Calculated results with some random noise added

1. m-HfO2, oxygen monovacancy: approximate HSE06 (+/0) thermodynamic transition level above the valence band edge 4.46 eV
2. α-Al2O3 in R-3c, fluorine–vacancy complex (F_{O}–V_{Al}): approximate HSE06 (-/2-) thermodynamic transition level above the valence band edge 1.47 eV
3. HfZrO4 in Pc, yttrium–yttrium complex (Y_{Hf}–Y_{Hf}), compositionally ordered alloy: approximate HSE06 (0/2-) thermodynamic transition level above the valence band edge 1.12 eV